Machine-learning estimates, not calculations

According to surrogate r²SCAN, bromine diffusing interstitially in wurtzite gallium nitride (P63mc, No. 186) (charge state +3) has a migration barrier of 1.44 eV.

At the surrogate HSE06 level, the niobium–vacancy pair moving on the gallium sublattice in β-gallium(III) oxide (C2/m, No. 12) (charge state -3) shows a migration barrier of 2.5 eV.

At the estimated r²SCAN level, He migration by the interstitial mechanism in InP (F-43m) (zinc-blende, charge +2) shows a migration barrier of 1.04 eV.

At the ML-r²SCAN level, the tungsten–vacancy pair moving on the aluminum sublattice in corundum aluminum oxide (R-3c, No. 167) (charge state 0) shows a migration barrier of 2.95 eV.

At the ML-estimated r²SCAN level, the chlorine–vacancy pair moving on the oxygen sublattice in rock-salt magnesium oxide (Fm-3m, No. 225) (charge state +1) shows a migration barrier of 4.62 eV.

At the estimated HSE06 level, vanadium diffusing interstitially in zinc-blende gallium arsenide (F-43m, No. 216) (charge state +1) shows a migration barrier of 1.04 eV.

At the ML-r²SCAN level, gallium diffusing interstitially in bulk 2H-molybdenum disulphide (P63/mmc, No. 194) (charge state -1) shows a migration barrier of 1.21 eV.

At the estimated r²SCAN level, Pt migration by the vacancy mechanism in TiSi2 (Fddd) (C54, on Si's site, paired with a vacancy of Si) shows a migration barrier of 1.4 eV.

According to ML-HSE06, the chromium–vacancy pair moving on the silicon sublattice in 4H-silicon carbide (P63mc, No. 186) (charge state -2) has a migration barrier of 3.9 eV.

According to estimated r²SCAN, bromine diffusing interstitially in wurtzite beryllium oxide (P63mc, No. 186) (charge state -1) has a migration barrier of 1.85 eV.

According to ML-predicted r²SCAN, titanium diffusing interstitially in diamond-cubic germanium (Fd-3m, No. 227) (charge state +4) has a migration barrier of 1.11 eV.

According to estimated r²SCAN, zirconium diffusing interstitially in diamond-cubic silicon (Fd-3m, No. 227) (charge state +1) has a migration barrier of 2.37 eV.

According to surrogate r²SCAN, lutetium diffusing interstitially in rutile germania (P42/mnm, No. 136) (charge state +3) has a migration barrier of 1.56 eV.

At the surrogate HSE06 level, the phosphorus–vacancy pair moving on the oxygen sublattice in α-quartz silica (P3221, No. 154) (charge state -1) shows a migration barrier of 4.98 eV.

At the ML-estimated HSE06 level, Ca migration by the interstitial mechanism in Y3Al5O12 (Ia-3d) (garnet, charge +2) shows a migration barrier of 0.83 eV.

According to estimated r²SCAN, tin diffusing interstitially in ordered zinc-blende In0.5Ga0.5As (P-4m2, No. 115) (charge state 0) has a migration barrier of 0.64 eV.

At the ML-estimated HSE06 level, the scandium–vacancy pair moving on the gallium sublattice in zinc-blende gallium antimonide (F-43m, No. 216) (charge state +1) shows a migration barrier of 1.76 eV.

According to ML-r²SCAN, indium diffusing interstitially in rhombohedral lithium tantalate (R3c, No. 161) (charge state +1) has a migration barrier of 1.18 eV.

At the surrogate r²SCAN level, the arsenic–vacancy pair moving on the carbon sublattice in diamond-cubic carbon (Fd-3m, No. 227) (charge state -2) shows a migration barrier of 7.64 eV.

At the surrogate HSE06 level, ruthenium diffusing interstitially in wurtzite aluminum nitride (P63mc, No. 186) (charge state +3) shows a migration barrier of 2.47 eV.

According to estimated r²SCAN, fluorine diffusing interstitially in zinc-blende gallium phosphide (F-43m, No. 216) (charge state +1) has a migration barrier of 1.52 eV.

According to ML-HSE06, platinum diffusing interstitially in rutile titanium dioxide (P42/mnm, No. 136) (charge state 0) has a migration barrier of 1.11 eV.

At the ML-r²SCAN level, tin diffusing interstitially in rhombohedral LAO (R-3c, No. 167) (charge state +2) shows a migration barrier of 1.49 eV.

According to ML-r²SCAN, oxygen diffusing interstitially in zinc-blende aluminum arsenide (F-43m, No. 216) (charge state 0) has a migration barrier of 2.09 eV.

At the ML-r²SCAN level, Zr migration by the interstitial mechanism in La2O3 (P-3m1) (hexagonal, charge +4) shows a migration barrier of 1.74 eV.

At the ML-predicted HSE06 level, Au migration by the interstitial mechanism in BAs (F-43m) (zinc-blende, charge -1) shows a migration barrier of 1.37 eV.

At the ML-predicted r²SCAN level, the gallium–vacancy pair moving on the nitrogen sublattice in rock-salt zirconium nitride (Fm-3m, No. 225) shows a migration barrier of 3.69 eV.

At the surrogate r²SCAN level, B migration by the vacancy mechanism in ZrO2 (P42/nmc) (tetragonal, on Zr's site, paired with a vacancy of Zr, charge -5) shows a migration barrier of 2.28 eV.

According to ML-predicted r²SCAN, the tellurium–vacancy pair moving on the oxygen sublattice in polar orthorhombic hafnia (Pca21, No. 29) (charge state +1) has a migration barrier of 2.84 eV.

According to surrogate HSE06, the carbon–vacancy pair moving on the oxygen sublattice in bixbyite scandia (Ia-3, No. 206) (charge state -2) has a migration barrier of 3.07 eV.

According to ML-estimated r²SCAN, rhenium diffusing interstitially in wurtzite zinc oxide (P63mc, No. 186) (charge state +3) has a migration barrier of 1.38 eV.

At the ML-predicted r²SCAN level, nickel diffusing interstitially in bulk 2H-tungsten diselenide (P63/mmc, No. 194) (charge state +1) shows a migration barrier of 0.64 eV.